crystal  symmetry  system  theory  remark  formation energy at the VBM for charge state +1 [eV]
AlSnP₃  Pnma  missing P atom (v_P), under the most favorable growth conditions for the defect  ML-r2SCAN with HSE06 band edges  further charges may be stable  1.50
Sc₂Ti₂O₇  C2/m  substitutional Al impurity at the Ti site (Al_Ti), under the most favorable growth conditions for the defect  ML-r2SCAN with HSE06 band edges  further charges may be stable  0.86
Sb₂Se₃  Pnma  Sb self-interstitial (Sbᵢ), under the most favorable growth conditions for the defect  ML-r2SCAN+rVV10 with HSE06 band edges  further charges may be stable  0.56
ordered CdGe₀.₅Si₀.₅P₂  I-4  substitutional Ga impurity at the Ge site (Ga_Ge), under the most favorable growth conditions for the defect  ML-r2SCAN with HSE06 band edges  further charges may be stable  1.35
ordered Al₀.₇₅Ga₀.₂₅P  P-43m  P self-interstitial (Pᵢ), under the most favorable growth conditions for the defect  ML-r2SCAN with HSE06 band edges  further charges may be stable  2.25
MgCd3O4  P-43m  Cl on O's site, in the growth that favours it most  ML-r2SCAN with HSE06 band edges  further charges may be stable  -1.68
Cu₂ZnSnSe₄  I-4  missing Sn atom (v_Sn), under the most favorable growth conditions for the defect  ML-r2SCAN with HSE06 band edges  further charges may be stable  2.58
AlP  F-43m  substitutional O impurity at the P site (O_P), under the most favorable growth conditions for the defect  ML-r2SCAN with HSE06 band edges  further charges may be stable  1.38
Ta₂Sr₃Se₈  Pbam  substitutional Br impurity at the Se site (Br_Se), under the most favorable growth conditions for the defect  ML-r2SCAN with HSE06 band edges  further charges may be stable  -0.42
Rb₂LiNbS₄  Fddd  substitutional Fe impurity at the Nb site (Fe_Nb), under the most favorable growth conditions for the defect  ML-r2SCAN+rVV10 with HSE06 band edges  further charges may be stable  0.47
SrSnO₃  Pnma  O self-interstitial (Oᵢ), under the most favorable growth conditions for the defect  ML-r2SCAN with HSE06 band edges  further charges may be stable  1.97
CuScSnSe₃  Pnma  missing Se atom (v_Se), under the most favorable growth conditions for the defect  ML-r2SCAN with HSE06 band edges  further charges may be stable  1.83
As₂Se₃  P2₁/c  substitutional Br impurity at the Se site (Br_Se), under the most favorable growth conditions for the defect  ML-r2SCAN+rVV10 with HSE06 band edges  further charges may be stable  0.23
HgIn₂Se₂S₂  P1  In-on-Hg antisite defect (In_Hg), under the most favorable growth conditions for the defect  ML-r2SCAN+rVV10 with HSE06 band edges  further charges may be stable  -1.15
Mg₃Ta₈NiO₂₄  F-43m  substitutional Cl impurity at the O site (Cl_O), under the most favorable growth conditions for the defect  ML-r2SCAN with HSE06 band edges  further charges may be stable  -1.62
andalusite (Al₂SiO₅)  -  substitutional Mn impurity at the Al site (Mn_Al), under the most favorable growth conditions for the defect  ML-r2SCAN with HSE06 band edges  further charges may be stable  -1.99